Estimates, from a fitted model

The ML-estimated elastic constant C33 of Sr4Sb2O (I4/mmm) has a value of 82 GPa.